Y on GaN(000-1) | ML-r2SCAN with HSE06 band edges (remark: this method failed a lab check) | electron barrier: 0.4 eV
aluminum nitride (0001̄) with a ScGa₂ overlayer | ML-r2SCAN with HSE06 band edges (remark: this method failed a lab check) | electron barrier: 2.0 eV
V3Ir on Si(111), with segregated Sr | ML-r2SCAN with HSE06 band edges (remark: this method failed a lab check) | electron barrier: 0.4 eV
InAlAs₂ (001) with a ScIr₂ overlayer | ML-r2SCAN with HSE06 band edges (remark: this method failed a lab check) | electron barrier: 0.4 eV
zinc oxide (101̄0) with an indium bismuthide overlayer | ML-r2SCAN with HSE06 band edges (remark: this method failed a lab check) | electron barrier: 0.0 eV
c-BN (110) with a zirconium disilicide overlayer | ML-r2SCAN with HSE06 band edges (remark: this method failed a lab check) | electron barrier: 2.7 eV
F-terminated diamond (110) with a Gd₅Si₃ overlayer | ML-r2SCAN with HSE06 band edges (remark: this method failed a lab check; 4f levels left out) | electron barrier: 0.7 eV
β-Ga₂O₃ (2̄01) with a europium overlayer | ML-r2SCAN with HSE06 band edges (remark: this method failed a lab check) | electron barrier: -0.3 eV
cadmium telluride (001) with a ditungsten boride overlayer | ML-r2SCAN with HSE06 band edges (remark: this method failed a lab check) | electron barrier: 0.4 eV
AlGaN₂ (0001) with a BeCu overlayer | ML-r2SCAN with HSE06 band edges (remark: this method failed a lab check) | electron barrier: 1.2 eV
c-BN (110) with a nickel diarsenide overlayer | ML-r2SCAN with HSE06 band edges (remark: this method failed a lab check) | electron barrier: 2.8 eV
silicon (001) with a hafnium diboride overlayer | ML-r2SCAN with HSE06 band edges (remark: this method failed a lab check) | electron barrier: 0.4 eV
silicon (111) with an osmium dioxide overlayer | ML-r2SCAN with HSE06 band edges (remark: this method failed a lab check) | electron barrier: 0.4 eV
TaPd2 on In2AsP(001) | ML-r2SCAN with HSE06 band edges (remark: this method failed a lab check) | electron barrier: 0.0 eV
YB12 on Ge(110) | ML-r2SCAN with HSE06 band edges (remark: this method failed a lab check) | electron barrier: 0.5 eV
LaNi3 on Ge(110) | ML-r2SCAN with HSE06 band edges (remark: this method failed a lab check) | electron barrier: 0.6 eV